rhombohedral ZnGaAsS (R$\bar{3}$m, no. 166), In$_{\mathrm{Zn}}$, in the growth that favours it most by ML-r2SCAN with HSE06 band edges (remark: further charges may be stable) → defect formation energy E^f for a mid-gap Fermi level 0.53 eV